formula	space group	functional	remark	result
interface between Ru3Lu and a-Al2O3	-	ML-DFT (r2SCAN)	a learned potential made the glass	work of separation with slabs frozen at the interface geometry 2.7 J/m²
CaFeTaO5	C2/c	ML-hybrid DFT (HSE06)	-	electronic dielectric constant 4.1
Ga–Si–Se–S glass (3 at.% Ga, 65 at.% Si, 28 at.% Se and 4 at.% S)	-	an ML model of a learned potential	-	volumetric mass density 3.4 g cm⁻³
PbO(100) [Pbcm] deposited on MnIr(110) [P4/mmm]	-	ML-r²SCAN+rVV10	this method failed a lab check	ideal work of separation 1.3 J/m²
Bi5 Br4 I4 La3 O8	Cmm2	ML-DFT (r2SCAN)	-	average lattice thermal conductivity κ_L at 300 K without isotope scattering (Boltzmann transport equation, r2SCAN) 1.7 W m-1 K-1
MgS0.1875Se0.8125/Al0.75Ga0.25As0.375Sb0.625 on InP(001)	-	ML-HSE06 + spin-orbit coupling	this method failed a lab check	conduction-band edge of Al0.75Ga0.25As0.375Sb0.625 above that of MgS0.1875Se0.8125 0.2 eV
4H-SiC covered by a-ScPO4	-	ML-r²SCAN with hybrid band edges	a learned potential made the glass; this method failed a lab check	conduction-band edge of ScPO4 above that of 4H-SiC 2.6 eV
Ba2 Ga1 Ge1 P1	P2_1/m	ML-r²SCAN+rVV10	-	estimated energy gap 0.1 eV
CaPtF6(01-12) [R-3]/BaTiO3(110) [P4mm] stack, coincidence cell 3	-	ML-r²SCAN+rVV10 with HSE06 band edges	-	valence-band edge of CaPtF6 above that of BaTiO3 -1.7 eV
LaOF	R-3m	ML-DFT (r2SCAN)	-	ε_s 14
Ac2 Ag1 Na1 O16 S4	P-1	ML-DFT (r2SCAN)	-	formation energy from the elements -2.1 eV atom⁻¹
O3 Rb2 Zr1	C2/m	ML-DFT (r2SCAN)	-	bulk modulus B 68 GPa